{"compound": "Sc3In6SbTe12(10-1) slab", "space_group": "P-1", "method": "ML-r2SCAN+rVV10", "ionization potential [eV]": 4.99}
{"compound": "B2GeO4(100) slab", "space_group": "Fd-3m", "method": "ML-r2SCAN", "ionization potential [eV]": 6.29}
{"compound": "BaMnO3", "space_group": "R-3", "system": "(0001) surface", "method": "ML-r2SCAN+U", "ionization potential [eV]": 3.13}
{"compound": "TaAsO4(1-20) slab", "space_group": "P-1", "method": "ML-r2SCAN", "ionization potential [eV]": 6.93}
{"compound": "BeGe2P2(102) slab", "space_group": "F222", "method": "ML-r2SCAN+rVV10", "ionization potential [eV]": 5.23}
{"compound": "V2O2(OH)3", "space_group": "Cm", "system": "(010) surface", "method": "ML-r2SCAN", "ionization potential [eV]": 4.37}
{"compound": "Mg2TiO4(100) slab", "space_group": "Pnma", "method": "ML-r2SCAN", "ionization potential [eV]": 6.07}
{"compound": "Gd2MgSiO6(101) slab", "space_group": "P21/c", "method": "ML-r2SCAN", "ionization potential [eV]": 5.74}
{"compound": "Si2C(001) slab", "space_group": "P43212", "method": "ML-r2SCAN", "ionization potential [eV]": 5.04}
{"compound": "C14H12ClIN2O3(100) slab", "space_group": "P-1", "method": "ML-r2SCAN+rVV10", "ionization potential [eV]": 5.50}
{"compound": "BaPTe3(10-1) slab", "space_group": "P21/c", "method": "ML-r2SCAN", "ionization potential [eV]": 4.97}
{"compound": "Y2(SeO4)3(01-12) slab", "space_group": "R-3c", "method": "ML-r2SCAN", "ionization potential [eV]": 8.02}
{"compound": "Cd5Fe6O14(110) slab", "space_group": "Cmc21", "method": "ML-r2SCAN", "ionization potential [eV]": 5.51}
{"compound": "K3PS4(111) slab", "space_group": "Pnma", "method": "ML-r2SCAN", "ionization potential [eV]": 4.29}
{"compound": "Tl2CuVSe4", "space_group": "Ibam", "system": "(121) surface", "method": "ML-r2SCAN+rVV10", "ionization potential [eV]": 5.09}
{"compound": "Yb(OH)2Cl(121) slab", "space_group": "Pnma", "method": "ML-r2SCAN", "ionization potential [eV]": 6.85}